Machine-learning estimates, not calculations

When a TaS2(0001)/CaTi2O4(001) junction is calculated with estimated r²SCAN+rVV10, the work of separation per unit area is 2.1 J/m².
We ran estimated r²SCAN+rVV10 on a VIr3(111)/NdZn(110) junction and found that its work of separation per unit area is 3.6 J/m².
We ran estimated r²SCAN+rVV10 on a ScSi(111)/RbSmO2(10-14) junction (remark: this method failed a lab check: work of separation) and found that its work of separation per unit area is 0.9 J/m².
We ran estimated r²SCAN+rVV10 on a Hf5Si3(10-10)/K(110) junction and found that its work of separation per unit area is 1 J/m².
When I4/mmm Y2BiO2(001) on Pnnm CuSe2(001) is calculated with estimated r²SCAN+rVV10, the work of separation per unit area is 2.9 J/m².
When a PdCoO2(01-12)/ZnCl2(110) junction is calculated with estimated r²SCAN+rVV10 (remark: this method failed a lab check: work of separation), the work of separation per unit area is 0.7 J/m².
When a Nb3B2(110)/Ni3P(101) junction is calculated with estimated r²SCAN+rVV10, the work of separation per unit area is 4.5 J/m².
We ran estimated r²SCAN+rVV10 on a Tm(0001)/In(001) junction and found that its work of separation per unit area is 2.4 J/m².
When Pca21 Bi2MoO6(110) on Fm-3m KH(100) is calculated with estimated r²SCAN+rVV10, the work of separation per unit area is 0.7 J/m².
When Pnma Pt2Ge3(100) on I41/amd CaCrO4(110) is calculated with estimated r²SCAN+rVV10 (remark: this method failed a lab check: work of separation), the work of separation per unit area is 0.9 J/m².
We ran estimated r²SCAN+rVV10 on a Ti3AlN(100)/InAs(100) junction (remark: this method failed a lab check: work of separation) and found that its work of separation per unit area is 2.6 J/m².
When an InS(010)/GaO2H(100) junction is calculated with estimated r²SCAN+rVV10, the work of separation per unit area is 0.7 J/m².